# Estimates from a network trained on simulations (not calculations)

Bi$_3$Ni$_2$Co$_2$NdS$_{10}$ (space group P1, #1) by ML-r²SCAN+rVV10 shifted to the HSE06 gap => direct absorption onset at α = 1 μm⁻¹ 1.79 eV
Sr2WF8 (space group P-1) by ML-r²SCAN+U+rVV10 shifted to the HSE06 gap => direct absorption onset at α = 1 μm⁻¹ 5.51 eV